ML-r²SCAN gives monoclinic CsAg(NO3)2 (P2_1/c) a 13 component of the elastic stiffness tensor in Voigt notation of 17 GPa.